Surrogate-model predictions

orthorhombic Ru2Si(010)/C15 ZrW2(110) by surrogate r2SCAN+rVV10 -> ideal work of separation 5.44 J m-2
tetragonal WB(001)/cubic Ti2C(100) by surrogate r2SCAN+rVV10 -> ideal work of separation 4.76 J m-2
CsCl-type TbZn(100)/tetragonal TaO2(100) by surrogate r2SCAN+rVV10 -> ideal work of separation 2.65 J m-2
bcc Nb(100)/monoclinic Ga4GeO8(001) by surrogate r2SCAN+rVV10 (remark: this method failed a lab check: work of separation) -> ideal work of separation 2.77 J m-2
I4/mmm MoSi2(001) on P4/mmm K2PdCl4(111) by surrogate r2SCAN+rVV10 (remark: this method failed a lab check: work of separation) -> ideal work of separation 1.03 J m-2
Ir(111) on Mo5Si3(101) (W5Si3 structure) by surrogate r2SCAN+rVV10 (remark: this method has passed no lab check, and failed one on pairs that react) -> ideal work of separation 5 J m-2
hcp Tl(0001)/rhombohedral Ti2O3(11-20) by surrogate r2SCAN+rVV10 -> ideal work of separation 0.61 J m-2
Fm-3m Pd(110) on I4/m Nb5Te4(110) by surrogate r2SCAN+rVV10 -> ideal work of separation 2.31 J m-2
tetragonal Pd4S(001)/orthorhombic P2O5(100) by surrogate r2SCAN+rVV10 (remark: this method failed a lab check: work of separation) -> ideal work of separation 0.51 J m-2
P4/mmm BaNb7O9(001) on F-43m GaP(110) by surrogate r2SCAN+rVV10 (remark: this method failed a lab check: work of separation) -> ideal work of separation 0.75 J m-2
cubic ZnFe2O4(100)/cubic Mg3NF3(100) by surrogate r2SCAN+rVV10 -> ideal work of separation 1.64 J m-2
WC-type MoP(0001)/tetragonal Nb4O5(101) by surrogate r2SCAN+rVV10 -> ideal work of separation 3.3 J m-2
fcc Pt(111)/monoclinic CuAl(10-1) by surrogate r2SCAN+rVV10 -> ideal work of separation 4.38 J m-2
hexagonal Mg(10-10)/tetragonal HgI2(001) by surrogate r2SCAN+rVV10 (remark: this method failed a lab check: work of separation) -> ideal work of separation 0.98 J m-2
hexagonal BaNiO3(10-10)/tetragonal Sr4As2O(101) by surrogate r2SCAN+rVV10 -> ideal work of separation 1.28 J m-2
AlB2-type YSi2(11-20)/orthorhombic Ag2BaSnS4(100) by surrogate r2SCAN+rVV10 (remark: this method failed a lab check: work of separation) -> ideal work of separation 0.99 J m-2
B2 ErMg(111)/β-Ta2N(0001) by surrogate r2SCAN+rVV10 -> ideal work of separation 3.93 J m-2
tetragonal NbAs(001)/orthorhombic NiSi(011) by surrogate r2SCAN+rVV10 -> ideal work of separation 3.76 J m-2
hexagonal BaAg5(10-10)/hexagonal WC(10-11) by surrogate r2SCAN+rVV10 -> ideal work of separation 2.19 J m-2
CoAl(110)/polar orthorhombic hafnia-structured ZrO2(210) stack by surrogate r2SCAN+rVV10 (remark: this method failed a lab check: a work of adhesion's change between two substrates) -> ideal work of separation 1.32 J m-2
hexagonal Ru7B3(11-20)/orthorhombic InBr(110) by surrogate r2SCAN+rVV10 (remark: this method failed a lab check: work of separation) -> ideal work of separation 1.73 J m-2
cubic TiC(100)/cubic HoTe(100) by surrogate r2SCAN+rVV10 -> ideal work of separation 1.37 J m-2
Pm-3m SrTiO3(100) on P-3m1 HfSe2(0001) by surrogate r2SCAN+rVV10 -> ideal work of separation 0.45 J m-2
TaN(11-20) [P-6m2]/fcc Pd(111) by surrogate r2SCAN+rVV10 -> ideal work of separation 4.22 J m-2